# Neural-network predictions for possibly hypothetical materials (not calculations)

crystal  functional  remark  ΔE_v (first layer relative to the second layer) [eV]
Al0.125Ga0.875As0.375P0.625/Al0.0625Ga0.9375As0.75P0.25 on In0.125Ga0.875As(110)  ML-HSE06+SOC  this method failed a lab check  -0.15
InP/In0.6875Al0.3125As0.625P0.375 heterojunction on a (001) InAs0.625P0.375 substrate  ML-HSE06+SOC  this method failed a lab check  -0.13
In0.1875Al0.8125As/Ge on InAs(001)  ML-HSE06+SOC  this method failed a lab check  -0.95
Mg0.3125Zn0.6875O/In0.125Al0.8125Ga0.0625N on ZnO(0001)  ML-HSE06+SOC  this method failed a lab check  0.15
In0.3125Ga0.6875As0.75P0.25/InxAl1−xAs (x = 0.125) heterojunction on a (001) ZnSe substrate  ML-HSE06+SOC  this method failed a lab check  0.41
In0.4375Al0.5625As0.5625P0.4375/InP heterojunction on a (110) InP substrate  ML-HSE06+SOC  this method failed a lab check  0.07
In0.9375Al0.0625As0.5625P0.4375/Zn0.1875Cd0.3125Mg0.5Se heterojunction on a (001) In0.4375Al0.5625As0.5P0.5 substrate  ML-HSE06+SOC  this method failed a lab check  1.16
Ge/Hg0.375Zn0.1875Cd0.3125Mg0.125Se heterojunction on a (001) InP substrate  ML-HSE06+SOC  this method failed a lab check  1.11
InAs1−xSbx (x = 0.125)/Al0.6875Ga0.3125As0.5625P0.4375 heterojunction on a (001) In0.375Al0.625As substrate  ML-HSE06+SOC  this method failed a lab check  0.74
CdTe/AlAs1−xSbx (x = 0.75) heterojunction on a (110) Al0.125Ga0.875Sb substrate  ML-HSE06+SOC  this method failed a lab check  -0.06
InAs/In0.5Al0.5As0.375P0.625 on GaAs(001)  ML-HSE06+SOC  this method failed a lab check  0.80
AlAs1−xSbx (x = 0.25)/ZnS1−xSex (x = 0.625) heterojunction on a (001) InP substrate  ML-HSE06+SOC  this method failed a lab check  0.77
AlxGa1−xSb (x = 0.4375)/Si heterojunction on a (110) InP substrate  ML-HSE06+SOC  this method failed a lab check  0.63
InxAl1−xP (x = 0.875)/GaAs1−xPx (x = 0.4375) heterojunction on a (001) GaAs substrate  ML-HSE06+SOC  this method failed a lab check  -0.27
Al0.9375Ga0.0625As/In0.1875Al0.8125P on GaAs(001)  ML-HSE06+SOC  this method failed a lab check  0.33
AlxGa1−xAs (x = 0.875)/In0.0625Ga0.9375As0.5P0.5 heterojunction on a (110) GaAs substrate  ML-HSE06+SOC  this method failed a lab check  -0.33
InP/In0.75Ga0.25As0.0625P0.9375 heterojunction on a (110) InP substrate  ML-HSE06+SOC  this method failed a lab check  -0.10
Al0.8125Ga0.1875As0.0625Sb0.9375/In0.875Ga0.125As0.8125Sb0.1875 heterojunction on a (001) GaSb substrate  ML-HSE06+SOC  this method failed a lab check  0.05
In0.75Al0.125Ga0.125P/InxAl1−xP (x = 0.25) heterojunction on a (001) GaP substrate  ML-HSE06+SOC  this method failed a lab check  0.51
In0.75Ga0.25As/In0.375Al0.625As0.875Sb0.125 on GaSb(110)  ML-HSE06+SOC  this method failed a lab check  0.07
InxGa1−xAs (x = 0.0625)/InxAl1−xAs (x = 0.125) heterojunction on a (001) GaAs substrate  ML-HSE06+SOC  this method failed a lab check  0.46
GaAs1−xPx (x = 0.8125)/AlxGa1−xP (x = 0.3125) heterojunction on a (110) GaP substrate  ML-HSE06+SOC  this method failed a lab check  0.35
AlxGa1−xN (x = 0.4375)/Mg0.1875Cd0.1875Zn0.625O heterojunction on a (10−10) ZnO substrate  ML-HSE06+SOC  this method failed a lab check  -0.11
AlxGa1−xAs (x = 0.6875)/GaAs1−xSbx (x = 0.75) heterojunction on a (001) InP substrate  ML-HSE06+SOC  this method failed a lab check  -0.88